compound	symmetry	functional	resistivity ρ at 300 K [μΩ·cm]
MgTiPd4Zn2	No. 123	ML-DFT-r2SCAN	22.7
In3Te4	No. 166	ML-PBEsol+SOC	55
Y2AlMg2	No. 71	ML-DFT-r2SCAN	36.5
K7Zn17Ga22Rh3	No. 63	ML-DFT-PBEsol	59
BaRh5As3	No. 63	ML-DFT-PBEsol	105
Hf3Te2As2P	P-62m	ML-DFT-PBEsol	33.1
CuSc6N4	No. 139	ML-DFT-r2SCAN	30.0
ScTiAs	No. 187	ML-DFT-r2SCAN	55
Hf5Ge3	No. 140	ML-DFT-r2SCAN	72
Hf4CP2N	No. 164	ML-DFT-r2SCAN	26.8
Ti2Si	Ibam	ML-PBEsol+SOC	47
V2Co4AlSi	No. 166	ML-DFT-r2SCAN	62
YPt	No. 221	ML-DFT-r2SCAN	13.4
Sr2Ni5Si4	P31m	ML-DFT-r2SCAN	29.5
TaVMo4	No. 65	ML-PBEsol+SOC	6.3
CaMg11Ag	C2/m	ML-DFT-PBEsol	10.8
Cr2TiS4	No. 12	ML-DFT-PBEsol	101
Co5Ge	R32	ML-DFT-r2SCAN	20.8
Sc2SnSe	No. 194	ML-PBEsol+SOC	32.6
ScTh3N4	Pm-3m	ML-DFT-r2SCAN	18.4
Ga2SiSbIr2N2	No. 63	ML-DFT-r2SCAN	37.8
MnZn4Ge6	No. 121	ML-DFT-PBEsol	65
Ta7Ti4Mn21C29Se5	No. 12	ML-DFT-r2SCAN	105
YZnP	P-6m2	ML-PBEsol+SOC	29.0